Surrogate-model predictions

Fm-3m NbN(100) on Immm V3B4(112)
functional: surrogate r2SCAN+rVV10
work of separation: 2.96 J/m²

FeSi(110)/AgAlTe2(101)
functional: surrogate r2SCAN+rVV10
work of separation: 1.42 J/m²

WSi2(001)/Mo3Ge(110)
functional: surrogate r2SCAN+rVV10
work of separation: 4.99 J/m²

Al(100)/TaB(111)
functional: surrogate r2SCAN+rVV10
work of separation: 3.56 J/m²